Estimated by a model fitted to DFT

## Ca(111) coating on rhombohedral trifluoride-structured AlF<sub>3</sub>(10−10)
estimated r2SCAN+rVV10 results
remark: this method failed a lab check: a work of adhesion's change between two substrates
interface separation energy: 1.76 J m-2

## P6/mmm TaB2(10-11) on Fm-3m Al(110)
estimated r2SCAN+rVV10 results
work of separation per unit area: 2.14 J m-2